# Learned estimates of DFT results for materials that may not exist

According to ML-r2SCAN+U, TaCrSi2O6 (C2/c, monoclinic) has a distance to the next valence band of its spin of 0.045 eV. According to ML-r2SCAN, Ag2ZrTi2S6 (P-31m, trigonal) has a net magnetic moment of 0.007 μB/atom.